Estimates, from a fitted model

Table. ML-estimated melting point [kelvins].
PtBr2 | 677
H5Sb | 172
ZnSe0.1968S1.7712 | 1043
BrCl3 (bromine trichloride) | 201
Cu12Mn | 1204
Co3Ir6Sc3Ta2 | 1933
BaBr8Ge2Pd | 628
RuPt3 | 1873
Ca2O7Sn2Zn | 1891
Al9Nd26Ru8 (P4/mbm) | 1056
SbSn2 | 576
LuNb3O9 | 1876
BiS6Tl9 | 761
ErRhSe3 (Pnma) | 1557
EuGd | 1203
As3Cl13Ti | 317
HfMn3PtSc3 | 1549
La3Pd | 1054
CeSn | 1753
Tb26Ru8Au9 | 1333
As4Tm | 1193
Bi4Sr | 747
NdO3Sb (Cmcm) | 1516
CrLiPbS3 | 1251